Machine-learning estimates, not calculations

surrogate HSE06 hybrid DFT predicts that C migration by the interstitial mechanism in HfO2 [Pca21] (polar orthorhombic, charge 0) has a migration barrier of 1.42 eV.